Surrogate-model predictions:

## Na4CaLa2MgSe8 [P2/m, no. 10]
ML-r2SCAN+rVV10 results
predicted bandgap energy: 0.52 eV

## C8H12CoN2O4Tc [Pmc2_1, no. 26]
ML-DFT-HSE06 results
predicted bandgap energy: 3.60 eV